Machine-learning estimates, not calculations

{"formula": "Li (110) deposited on FeB-structured ZrSi (111)", "xc": "estimated r2SCAN+rVV10", "remark": "this method has passed no lab check, and failed one on pairs that react", "ideal work of separation [J/m^2]": 1.89}
{"formula": "cubic Sc3InN (111)/cubic CoSi2 (111) stack", "xc": "estimated r2SCAN+rVV10", "ideal work of separation [J/m^2]": 3.3}
{"formula": "P6/mmm CoSn(20-21) on Fm-3m HfC(100)", "xc": "estimated r2SCAN+rVV10", "ideal work of separation [J/m^2]": 2.02}
{"formula": "Pm-3m NbO(100) on Ima2 Ba2In2O5(100)", "xc": "estimated r2SCAN+rVV10", "remark": "this method failed a lab check: work of separation", "ideal work of separation [J/m^2]": 2.95}